Values estimated by a neural network for known or invented materials (not calculations).

Calculations on Si_Gd in triclinic Gd₂Te₄SO₁₄ (P1̄, #2) with ML-r2SCAN with HSE06 band edges (remark: further charges may be stable) yield an acceptor ionization energy (-/0) of 3.0 eV. Calculations on Li_Mg in rhombohedral MgTiO₃ (R3̄, #148) with ML-r2SCAN with HSE06 band edges (remark: further charges may be stable) yield an acceptor ionization energy (-/0) of 1.0 eV. Calculations on Sb_Sn in hexagonal SnS₂ (P6₃mc, #186) with ML-HSE06 (remark: further charges may be stable) yield an acceptor ionization energy (-/0) of 1.8 eV. Calculations on Li_Sr in tetragonal Ag₂SrGeO₄ (I4̄, #82) with ML-HSE06 (remark: further charges may be stable) yield an acceptor ionization energy (-/0) of 0.4 eV. With ML-r2SCAN with HSE06 band edges, we obtain for Tb incorporated on the Sn sublattice in SnCuEr₃S₇ (P6₃, hexagonal) (remark: further charges may be stable; 4f levels left out) an acceptor ionization energy (-/0) of 0.4 eV. Calculations on Li_Ca in monoclinic CaSiO₃ (P2₁/c, #14) with ML-HSE06 (remark: further charges may be stable) yield an acceptor ionization energy (-/0) of 1.0 eV. Calculations on In_Si in trigonal RuSi₂O₆ (P3̄1m, #162) with ML-r2SCAN with HSE06 band edges (remark: further charges may be stable) yield an acceptor ionization energy (-/0) of 0.5 eV. Calculations on Li on Ca's site in Ca2RuO4 (P21/c) with ML-r2SCAN with HSE06 band edges (remark: further charges may be stable) yield an acceptor ionization energy (-/0) of 0.6 eV. With ML-r2SCAN with HSE06 band edges, we obtain for Sn on Sb's site in MgTa2Ir3Sb3 (Cc) (remark: further charges may be stable) an acceptor ionization energy (-/0) of 0.0 eV. Calculations on Zn on Ga's site in GaP (P63mc) with ML-HSE06 (remark: further charges may be stable) yield an acceptor ionization energy (-/0) of 0.0 eV. With ML-r2SCAN with HSE06 band edges, we obtain for Nb_Zr in rhombohedral Ba₇Zr(BO₃)₆ (R3̄, #148) (remark: further charges may be stable) an acceptor ionization energy (-/0) of 4.1 eV. Calculations on interstitial H in MgPt2S3 (P41212) with ML-r2SCAN with HSE06 band edges (remark: further charges may be stable) yield an acceptor ionization energy (-/0) of 1.6 eV. With ML-r2SCAN with HSE06 band edges, we obtain for Te_Sn in tetragonal Cu₂MgSnS₄ (I4̄2m, #121) (remark: further charges may be stable) an acceptor ionization energy (-/0) of 1.4 eV. Calculations on Mg_In in cubic In₄As₃P (P4̄3m, #215) with ML-r2SCAN+rVV10 with HSE06 band edges (remark: further charges may be stable) yield an acceptor ionization energy (-/0) of 0.0 eV. Calculations on As_Se in rhombohedral SeO₃ (R3̄c, #167) with ML-HSE06 (remark: further charges may be stable) yield an acceptor ionization energy (-/0) of 0.7 eV. Calculations on Nᵢ in monoclinic YMoN₃ (P2₁/m, #11) with ML-DD-RSH-CAM (remark: further charges may be stable) yield an acceptor ionization energy (-/0) of 2.0 eV. With ML-HSE06, we obtain for C_As in tetragonal ZnAs₂ (P4₃2₁2, #96) (remark: further charges may be stable) an acceptor ionization energy (-/0) of 0.2 eV. With ML-DD-RSH-CAM, we obtain for C on P's site in BaP2 (Pc) (remark: further charges may be stable) an acceptor ionization energy (-/0) of 0.9 eV. Calculations on N_Sb in triclinic BaSb₂F₁₂ (P1̄, #2) with ML-HSE06 (remark: further charges may be stable) yield an acceptor ionization energy (-/0) of 4.4 eV. With ML-r2SCAN+rVV10 with HSE06 band edges, we obtain for Li_Mg in tetragonal MgHgCd₂S₄ (I4̄2m, #121) (remark: further charges may be stable) an acceptor ionization energy (-/0) of 0.3 eV. Calculations on vanadium replacing scandium in rhombohedral BiScTe₃ (R3m, #160) with ML-HSE06 (remark: further charges may be stable) yield an acceptor ionization energy (-/0) of 0.2 eV. Calculations on Cd vacancy in CaCd2Sb2 (P-3m1) with ML-r2SCAN with HSE06 band edges (remark: further charges may be stable) yield an acceptor ionization energy (-/0) of 0.0 eV. With ML-HSE06, we obtain for Al_Hf in tetragonal CdHfSb₂ (I4̄2d, #122) (remark: further charges may be stable) an acceptor ionization energy (-/0) of 0.1 eV. Calculations on F_S in orthorhombic KBi₂CuS₄ (Cmc2₁, #36) with ML-HSE06 (remark: further charges may be stable) yield an acceptor ionization energy (-/0) of 1.5 eV. With ML-r2SCAN with HSE06 band edges, we obtain for Oᵢ in orthorhombic Mg₂SiO₄ (Cmc2₁, #36) (remark: further charges may be stable) an acceptor ionization energy (-/0) of 3.3 eV. Calculations on K_Te in tetragonal K₅TeSe₂ (I4/m, #87) with ML-r2SCAN with HSE06 band edges (remark: further charges may be stable) yield an acceptor ionization energy (-/0) of 1.4 eV. With ML-r2SCAN with HSE06 band edges, we obtain for V_Na in orthorhombic KNaSe (Pnma, #62) (remark: further charges may be stable) an acceptor ionization energy (-/0) of 0.9 eV. Calculations on V_Te in monoclinic Cu₂Al₂TeS₃ (C2, #5) with ML-r2SCAN with HSE06 band edges (remark: further charges may be stable) yield an acceptor ionization energy (-/0) of 1.7 eV. With ML-HSE06, we obtain for Ca_Er in cubic Er₂MgSe₄ (Fd3̄m, #227) (remark: further charges may be stable; 4f levels left out) an acceptor ionization energy (-/0) of 0.1 eV. With ML-r2SCAN+rVV10 with HSE06 band edges, we obtain for N on Se's site in In4SeS5 (Pmmn) (remark: further charges may be stable) an acceptor ionization energy (-/0) of 0.6 eV. Calculations on Co_Mg in triclinic MgMoO₄·H₂O (P1̄, #2) with ML-r2SCAN with HSE06 band edges (remark: further charges may be stable) yield an acceptor ionization energy (-/0) of 5.3 eV.